crystal & functional & specific mass [g/cc] \\
\hline
amorphous As85Ta15 oxynitride with 23% N & an ML model of a learned potential & 4.62 \\